# Machine-learning estimates for possibly hypothetical materials

Task: estimate the ML-RPBE result for the (114) surface of Ba$_2$Mn$_4$Hf$_2$P (space group No. 119).
Answer: adsorption energy of CO by RPBE -2.09 eV

Q: What does ML-HSE06+D3 give for NbTeI (space group No. 160) (remark: without LO-TO splitting)?
A: The highest zone-center phonon is 271 cm-1.